{"compound": "Fm-3m Rh2P(110) on I-42d AgInS2(110)", "method": "ML-r²SCAN+rVV10 with HSE06 band edges", "remark": "this method failed a lab check", "Schottky barrier Φn [eV]": 0.15}
{"compound": "Ru(101̄0)/monolayer SnS₂ contact", "method": "ML-r²SCAN+rVV10", "unrelaxed work of adhesion [J/m²]": 7.22}
{"compound": "BaSiF6", "space_group": "R-3", "method": "ML-r²SCAN+rVV10", "estimated bandgap [eV]": 7.71}
{"compound": "I4/mmm Ca4Sb2O(001) on P42/ncm AuBr(001)", "method": "ML-r²SCAN+rVV10 with HSE06 band edges", "barrier height for holes going from Ca₄Sb₂O to AuBr [eV]": 1.71}
{"compound": "LaFeP", "space_group": "I4₁md", "method": "ML-r²SCAN", "Drude plasma frequency [eV]": 1.20}
{"compound": "TbHg(110) on top of BaS(100)", "method": "ML-r²SCAN+rVV10 with HSE06 band edges", "remark": "this method failed a lab check; 4f levels left out", "Schottky barrier Φn [eV]": 0.12}
{"compound": "Ni(001)/B-terminated ZrB₂(0001) interface", "method": "ML-r²SCAN+rVV10", "remark": "this method failed a lab check", "interfacial work of separation [J/m²]": 5.64}
{"compound": "Ca₂In/InAlP₂(110) stack", "method": "ML-r²SCAN", "specific interfacial energy [J/m²]": -0.78}